Machine-learning estimates, not calculations

1. Si, Fe(i)-Si(i) pair: ML-predicted DFT-HSE06 pairing energy ((Fe(i)–Si(i))⁺² from Fe(i)⁺¹ + Si(i)⁺¹, > 0 is attractive) 0.79 eV
2. cubic Y2O3 (Ia-3), C(Y)-H(i) pair: ML-DFT-HSE06 pairing energy ((C(Y)–H(i))⁺² from C(Y)⁺¹ + H(i)⁺¹, > 0 is attractive) 1.04 eV
3. GaN, Be(i)-Be(i) pair: estimated DFT-HSE06 pairing energy (neutral pair from neutral constituents, > 0 is attractive) -0.05 eV
4. A-La2O3, C(La)-P(La) pair: ML-estimated DFT-HSE06 pairing energy ((C(La)–P(La))⁻⁵ from C(La)⁻³ + P(La)⁻², > 0 is attractive) 1.68 eV
5. HfO2 (Pca21), Cu on Hf's site next to a vacancy of Hf: estimated DFT-HSE06 pairing energy (Fermi energy at mid-gap, > 0 is attractive) -0.62 eV
6. α-SnO (P4/nmm), Br on O's site next to Ga on Sn's site: ML-predicted DFT-HSE06 pairing energy ((Br(O)–Ga(Sn))⁰ from Br(O)⁺¹ + Ga(Sn)⁻¹, > 0 is attractive) 0.57 eV
7. ordered Hf0.5Zr0.5O2 (Pc), Be(Hf)-Ti(Hf) pair, an ordered alloy: ML-estimated DFT-HSE06 pairing energy (neutral pair from neutral constituents, > 0 is attractive) 0.47 eV
8. beta-Si3N4, Ba(Si)-Sn(Si) pair: estimated DFT-HSE06 pairing energy ((Ba(Si)–Sn(Si))⁺² from Ba(Si)⁺² + Sn(Si)⁰, > 0 is attractive) 0.3 eV
9. corundum (Al2O3), Ca(Al)-O(i) pair: estimated DFT-HSE06 pairing energy ((Ca(Al)–O(i))⁰ from Ca(Al)⁻¹ + O(i)⁺¹, > 0 is attractive) 1.32 eV
10. monoclinic ZrO2 (P21/c), Li on Zr's site next to Nb on Zr's site: ML-estimated DFT-HSE06 pairing energy (neutral pair from neutral constituents, > 0 is attractive) 3.11 eV
11. alpha-quartz SiO2 (P3221), Ag(Si)-C(O) pair: ML-predicted DFT-HSE06 pairing energy ((Ag(Si)–C(O))⁻⁵ from Ag(Si)⁻³ + C(O)⁻², > 0 is attractive) -2.98 eV
12. AlN, Mo(Al)-O(N) pair: surrogate DFT-HSE06 pairing energy (Fermi energy at the valence band edge, > 0 is attractive) -2.22 eV
13. 3C-SiC (F-43m), Ga on C's site next to O on C's site: ML-predicted DFT-HSE06 pairing energy ((Ga(C)–O(C))⁺¹ from Ga(C)⁻¹ + O(C)⁺², > 0 is attractive) 1.4 eV
14. MgO, B(Mg)-Se(O) pair: ML-DFT-HSE06 pairing energy (Fermi energy at the valence band edge, > 0 is attractive) 1.24 eV
15. Ge, Pd(Ge)-Li(i) pair: surrogate DFT-HSE06 pairing energy ((Pd(Ge)–Li(i))⁺¹ from Pd(Ge)⁰ + Li(i)⁺¹, > 0 is attractive) 0.28 eV
16. cubic diamond (C), Sn(C)-O(i) pair: ML-DFT-HSE06 pairing energy ((Sn(C)–O(i))⁰ from Sn(C)⁰ + O(i)⁰, > 0 is attractive) 0.55 eV